ML-r²SCAN gives MgCdS2 in P3m1 an electronic dielectric permittivity εel (r2SCAN meta-GGA) of 4.55. ML-r²SCAN gives Ca₃HfZn₃InP₅₆ in P6̄m2 a high-frequency dielectric constant of 9.4. ML-r²SCAN gives KGaAuSiTe₄ in C2 an electronic dielectric permittivity εel (r2SCAN meta-GGA) of 7.62. ML-HSE06, on the structure from r²SCAN gives Hf(SeO3)2 in P21/c a high-frequency dielectric constant (HSE06) of 3.25. ML-HSE06, on the structure from r²SCAN+U gives CsCr(SeO₄)₂ in Pmc2₁ a high-frequency dielectric constant of 2.89. ML-HSE predicts that GeC₂O₄ in C2/c has a high-frequency dielectric constant of 2.91. ML-r²SCAN and r²SCAN+rVV10 gives BaZr₃Bi₈Se₄O₁₅ in C2/m a high-frequency dielectric constant of 7.75. ML-r²SCAN predicts that CeMgSc4Nb6O24 in P-1 has an electronic dielectric permittivity εel (r2SCAN meta-GGA) of 5.07. ML-r²SCAN predicts that ScLuS₃ in Ibca has an electronic dielectric permittivity εel (r2SCAN meta-GGA) of 6.33. ML-r²SCAN gives ScSbTe₃ in R3m a high-frequency dielectric constant of 17.8. ML-r²SCAN predicts that Rb₂CdSbH in P2₁ has an electronic dielectric permittivity εel (r2SCAN meta-GGA) of 5.65. ML-r²SCAN gives lithium tetrachlorogallate in P2₁/c a high-frequency dielectric constant of 2.68. ML-HSE predicts that sodium copper trifluoride in C2/c has a high-frequency dielectric constant of 2.17. ML-HSE gives ZrP2S6 in P42/m a high-frequency dielectric constant of 5.38. ML-r²SCAN+U and HSE06 gives SrCaMnInO5 in C2 a high-frequency dielectric constant of 4.05. ML-HSE predicts that sodium bismuth titanate in P6₃mc has a high-frequency dielectric constant of 5.04.